crystal, space group, case, theory, remark, result
RuPS, P2₁/c, Cl_S center, ML-r2SCAN with HSE06 band edges, further charges may be stable, charge-state transition level (+1/0) referenced to the VBM 0.65 eV
PtBi₂B₂O₇, R32, at T = 300 K, ML-DFT (r2SCAN), -, lattice thermal conductivity without isotope scattering 2.16 W/m-K
PrMg(110) on MoSe₂(0001), -, -, ML-r2SCAN+rVV10, this method failed a lab check, work of separation 1.00 J/m²
CaOs₂Ge₂ (calcium osmium germanide), I4/mmm, (103) face, ML-DFT (r2SCAN), -, work function φ 4.31 eV
CaMg₄ZnGa₂O₉, C2, "(111̄) face, from the bulk band edges", ML-DFT (r2SCAN), -, ionization potential (IP) 5.51 eV
RuO₂(110)/single-layer BiOCl contact, -, -, ML-r2SCAN+rVV10 with HSE06 band edges, this method failed a lab check, ΦBn 0.52 eV
Cu-In compound Cu₂In, Pnma, (021) face, ML-DFT (r2SCAN), -, work function φ 4.41 eV
melt-quenched amorphous As₄₅Te₉Se₄₆ (at.%), -, -, ML-r2SCAN with HSE06's shift, a learned potential made the glass; this method failed a lab check, estimated Tauc band gap 1.29 eV
Nb₃Au₂ on a GaN(0001̄) substrate, -, -, ML-r2SCAN with HSE06 band edges, this method failed a lab check, ΦBn 1.02 eV
CoGe₄ (cobalt germanide), I4/mmm, (112) face, ML-DFT (r2SCAN), -, work function φ 4.53 eV
C₆Na₂NF₅, Cc, -, ML-r2SCAN+rVV10, without LO-TO splitting, highest optical phonon frequency at Γ 2084 1/cm
Ba-Mg-Pt compound BaMgPt, P4/nmm, "V_Ba⁰ center, Ba-rich", ML-DFT (r2SCAN), -, defect formation energy 2.01 eV
"β-Al₁.₂₅Ga₀.₇₅O₃/β-Ga₂O₃ heterojunction, coherently strained to (2̄01)-oriented β-Al₁.₅Ga₀.₅O₃", -, -, an ML model of a dielectric-dependent hybrid + spin-orbit coupling, this method failed a lab check, valence band offset Ev(β-Al₁.₂₅Ga₀.₇₅O₃) − Ev(β-Ga₂O₃) -0.32 eV
Zr-W-Be compound ZrWBe₄, Pbam, -, ML-DFT (PBEsol), -, shear modulus μ 118 GPa
VPt2 on BP(110), -, -, ML-r2SCAN with HSE06 band edges, this method failed a lab check, ΦBn 1.36 eV
Li₂AlGaH₈ (lithium aluminum gallium hydride), C2, -, ML-r2SCAN+rVV10, -, bulk modulus B 20.3 GPa